Surrogate-model predictions

formula, method, remark, work of separation [J m⁻²]
hexagonal Zr5Ge3(10-10)/tetragonal TiGa3(001) interface, estimated r²SCAN+rVV10, -, 3.35
Ca(001) on HfN(001) (rock salt structure), estimated r²SCAN+rVV10, "this method has passed no lab check, and failed one on pairs that react", 1.38
MAX-phase Zr2InN(0001)/hexagonal Hf(10-10) interface, estimated r²SCAN+rVV10, -, 3.59
hexagonal Pt2B(10-10)/orthorhombic TiGe2(111) interface, estimated r²SCAN+rVV10, -, 2.5
CaCu5-type ThIr5(10-10)/rhombohedral Bi2Se3(0001) interface, estimated r²SCAN+rVV10, this method failed a lab check: work of separation, 1.98
PtSi(210)–Ce(001) interface, estimated r²SCAN+rVV10, "this method has passed no lab check, and failed one on pairs that react", 3.33
Pm-3m HoTl(111) on P63/mmc VP(10-10), estimated r²SCAN+rVV10, -, 2.24
Zr(0001) on WSi-ended W5Si3(110) (W5Si3 structure), estimated r²SCAN+rVV10, "this method has passed no lab check, and failed one on pairs that react", 4.33
Cmcm ScGe2(010) on F-43m ZnTe(100), estimated r²SCAN+rVV10, this method failed a lab check: work of separation, 1.2
perovskite CaSnO3(010)/cubic CuCl(110) interface, estimated r²SCAN+rVV10, -, 0.85
CsCl-type HoHg(100)/orthorhombic Y3TaO7(010) interface, estimated r²SCAN+rVV10, this method failed a lab check: work of separation, 1.91
tetragonal MoSi2(110)/trigonal PtSe2(0001) interface, estimated r²SCAN+rVV10, -, 0.98
hexagonal Tc(0001)/orthorhombic V6Si5(010) interface, estimated r²SCAN+rVV10, -, 4.81
orthorhombic Pd3S(110)/cubic Si(110) interface, estimated r²SCAN+rVV10, this method failed a lab check: work of separation, 3.12
cubic FeNi3(111)/hexagonal TaSi2(0001) interface, estimated r²SCAN+rVV10, -, 4.61
tetragonal TiAl(001)/orthorhombic Ir3Si4(100) interface, estimated r²SCAN+rVV10, -, 4.45
YVO4(110)–CuPd(110) interface, estimated r²SCAN+rVV10, this method failed a lab check: a work of adhesion's change between two substrates, 0.83
Fm-3m SrCl2(110) on R-3 Ba2BiSbO6(10-14), estimated r²SCAN+rVV10, -, 0.82
hexagonal NbAu2(11-20)/cubic Li2S(110) interface, estimated r²SCAN+rVV10, this method failed a lab check: work of separation, 1.41
tetragonal ZnSnP2(110)/cubic TiCoSb(110) interface, estimated r²SCAN+rVV10, -, 2.57
monoclinic TaSb2(10-1)/body-centered tetragonal In(110) interface, estimated r²SCAN+rVV10, -, 0.99
cubic ScAl3(111)/MAX-phase V2GaC(0001) interface, estimated r²SCAN+rVV10, -, 4.5
I4/mmm TiAl3(001) on R-3m TlBiS2(10-14), estimated r²SCAN+rVV10, this method failed a lab check: work of separation, 2.14
Fd-3m Ge(100) on Pm-3m ScF3(110), estimated r²SCAN+rVV10, -, 0.49
hexagonal Hf(10-11)/trigonal Ta2C(0001) interface, estimated r²SCAN+rVV10, -, 4.51
AlB2-type ThNi2(10-10)/tetragonal ZnSiAs2(110) interface, estimated r²SCAN+rVV10, this method failed a lab check: work of separation, 3.29
I4/mcm Ir3Si(110) on P-43m Cu3TaS4(100), estimated r²SCAN+rVV10, this method failed a lab check: work of separation, 2.09
L12 CuAu3(110)/orthorhombic Ba2ZnAs2(010) interface, estimated r²SCAN+rVV10, this method failed a lab check: work of separation, 1.62
tetragonal CuAl2(211)/trigonal ZrSe2(0001) interface, estimated r²SCAN+rVV10, this method failed a lab check: work of separation, 0.73
tetragonal Nb5Se4(110)/tetragonal Ti5Se4(110) interface, estimated r²SCAN+rVV10, -, 1.69
L10 MnPt(110)/TiO2(110) (P42/mnm) interface, estimated r²SCAN+rVV10, this method failed a lab check: work of separation, 1.44
NaTl-type LiGa(111)/trigonal PtSe2(0001) interface, estimated r²SCAN+rVV10, -, 0.76